All values below are estimates from a machine-learned model of what the named method would give, not calculations or measurements. Some random noise has been added.

This section concerns a layer of Cr (110) on a substrate of VC (110) with fluorine at 2/3 monolayer coverage sandwiched between them (remark: not checked against measurements), whose relaxed separation work in ML-estimated r²SCAN is 1.3 J/m^2.
For the separation energy per unit area (after relaxation, impurity kept on the side that minimizes the energy) of a layer of K (110) on a substrate of Ta2C (01-11) with oxygen at 11.5 atoms per nm² sandwiched between them (remark: this method has passed no lab check, and failed one on pairs that react), ML-estimated r²SCAN+rVV10 yields about 1.8 J/m^2.
Based on ML-estimated r²SCAN, the relaxed film-substrate work of separation for Al (111) bonded to HfSi2 (101) with boron impurities at 1.0e15 cm⁻² in between (remark: not checked against measurements) is estimated at 1.6 J/m^2.
ML-estimated r²SCAN | NiAl (110) on ε-TaN-type TaN (11-20) with carbon at 1/2 monolayer coverage between them (remark: not checked against measurements) | relaxed work of adhesion | 0.80 J/m^2
According to ML-estimated r²SCAN, the interfacial work of separation for Cu (111) deposited over 4.9 atoms of phosphorus per square nanometre on Ti-terminated Ti5Si3 (10-11) (remark: not checked against measurements) equals 1.55 J/m^2.
For the relaxed work of separation (cost per unit area of detaching the film, with the impurity on the more favourable face) of Ir (001) on ReO3 (110) with an amount of chlorine equivalent to 0.19 ML where the two meet (remark: not checked against measurements), ML-estimated r²SCAN yields 0.49 J/m^2.
